Machine-learning estimates, not calculations

We ran surrogate HSE06 on an O dopant on a C site next to a Na interstitial defect in 4H-carborundum in P63mc, No. 186 and found that its binding energy Eb (positive means attraction) for O_{C}^0 + Na_{i}^1+ -> (O_{C}-Na_{i})^1+ is 1.01 eV.

When a Hf dopant on a Ge site next to a Sc dopant on a Ge site in tetragonal germanium oxide is calculated with ML-estimated HSE06, the binding energy Eb (positive means attraction) for neutral pair from neutral constituents is 0.21 eV.

We ran surrogate HSE06 on a Fe dopant on a Hf site next to a vacant Hf site in monoclinic hafnium dioxide (remark: shallow levels aren't counted) and found that its ε(1-/0) − Ev is 1.16 eV.

We ran ML-predicted HSE06 on an In dopant on a Hf site next to a Ta dopant on a Zr site in monoclinic hafnium zirconate (HfZrO4) in Pc, No. 7 (alloy with ordered site occupancy) and found that its binding energy Eb (positive means attraction) for EF at midgap is 0.27 eV.

When Cl on Te's site next to Zn on Cd's site in zinc-blende CdTe in F-43m is calculated with ML-predicted HSE06, the binding energy Eb (positive means attraction) for Cl_{Te}^1+ + Zn_{Cd}^0 -> (Cl_{Te}-Zn_{Cd})^1+ is 0.06 eV.

We ran ML-r2SCAN on N migration by the vacancy mechanism in ZrO2 in P42/nmc (tetragonal, on O's site, paired with a vacancy of O, charge +1) and found that its migration barrier is 1.12 eV.

When W_{i} diffusion in cubic dicopper oxide (Cu2O) in Pn-3m, No. 224 (cuprite, q = +3) is calculated with surrogate r2SCAN, the migration barrier is 1.41 eV.

When an I dopant on an O site next to a vacant Si site in alpha-quartz silicon dioxide in P3221, No. 154 is calculated with surrogate HSE06, the binding energy Eb (positive means attraction) for neutral pair from neutral constituents is 9.34 eV.